Estimates from a network trained on simulations for materials that may not exist:

We ran ML-r²SCAN on AlGaN2(0001) covered by ZrNi and found that its interface energy is -0.21 J/m².

When Ga2AsP(001) covered by RhSi is calculated with ML-r²SCAN, the interface energy is 1.33 J/m².

When AlN(000-1) covered by TiAl is calculated with ML-r²SCAN, the interface energy is 1.69 J/m².

We ran ML-r²SCAN on GaAs(001) covered by TiB2 and found that its interface energy is 2.24 J/m².

When Zr2Si on GaP(110) is calculated with ML-r²SCAN, the interface energy is 0.23 J/m².

When Ge(110) covered by WGe2 is calculated with ML-r²SCAN, the interface energy is 1.15 J/m².

We ran ML-r²SCAN on β-Ga2O3(001) covered by Ca and found that its interface energy is -5.75 J/m².

We ran ML-r²SCAN on Ge(111) covered by InP3 and found that its interface energy is 0.58 J/m².

We ran ML-r²SCAN on InGaAs2(110) covered by Nb3Sn and found that its interface energy is 0.54 J/m².

We ran ML-r²SCAN on Cd2SeTe(001) covered by LaTe and found that its interface energy is -0.57 J/m².

We ran ML-r²SCAN on ZnTe(110) covered by V3B2 and found that its interface energy is 1.86 J/m².

We ran ML-r²SCAN on Pd3B on AlAs(001) and found that its interface energy is 0.39 J/m².